To the reader: each result here is what a machine-learned model estimates the named functional would give, not a calculation or measurement. Some random noise has been added.

The short answer is that the ML-estimated HSE06 incremental interstitial binding energy for a vacant site bordered by three Se in substitutional positions in diamond-cubic germanium (Fd-3m) after capturing the hafnium interstitial (remark: all defects neutral) is 2.48 eV.
The ML-estimated HSE06 value of the binding energy E_b (energy released on pairing) for neutral pair from neutral constituents for Se on O's site next to interstitial Al in alpha-quartz GeO2 (P3121) is about -0.36 eV.
This section concerns an extra fluorine atom between lattice sites at the interface of NbGa₃ on SiGe(001) (remark: an idealized interface), whose minimum segregation energy (interface minus semiconductor interior, at the most favourable site) in ML-estimated r2SCAN is -1.3 eV.
The ML-estimated HSE06 number for the binding energy Eb for neutral defects (energy cost of separating the pair) of the Sc_i–Sn_Hf center in hafnium oxide (Pca2_1) is 1.1 eV.
If you need the segregation energy (minimum dopant energy over interface sites minus its energy within the semiconductor) for sulfur at a site normally held by Ge sitting between the Ni₃Si film and the Ge(110) surface (remark: an idealized interface), ML-estimated r2SCAN gives -2.7 eV.
ML-estimated HSE06 total binding energy (fully separated minus clustered, neutral charge states throughout) for the BiGe2V complex in Si (elemental silicon): about 3.2 eV.
Within ML-estimated HSE06, the interstitial trapping energy (energy before capture minus energy after, neutral charge states throughout) for a single hafnium interstitial trapped by a vacancy whose nearest neighbours include two C in diamond cubic Si (Fd-3m) comes to about 5.45 eV.
The short answer is that the ML-estimated HSE06 trapping energy (energy released when the neutral cluster binds one more neutral interstitial) for a single chromium interstitial held at a complex of one vacancy and three Sn on adjoining lattice sites in Si is about 2.3 eV.
For the relaxed separation energy per unit area of a film of Ti(0001) on fluorite-type CaF₂(111) with a sheet density of 1.2e15 nitrogen atoms per cm² at the interface (remark: not checked against measurements), ML-estimated r2SCAN yields 0.70 J m⁻².
